# Approximate values from a learned model (not calculations)

Compound	Space group	Functional	Bulk modulus [GPa]
BiAg2BaSb	P4/nmm	ML-r2SCAN+rVV10	56